Surrogate-model predictions

estimated r2SCAN gives Sb migration by the interstitial mechanism in Al2O3 (space group C2/m) (θ-phase, charge 0) a migration barrier of 0.28 eV.
surrogate r2SCAN gives diffusion of the Br_{O}-Va_{O} complex in GeO2 (space group No. 136) (rutile, q=+1) a migration barrier of 3.55 eV.
surrogate r2SCAN gives interstitial strontium (Sr_{i}) diffusion in In2O3 (space group No. 206) (bixbyite, q=+2) a migration barrier of 1.79 eV.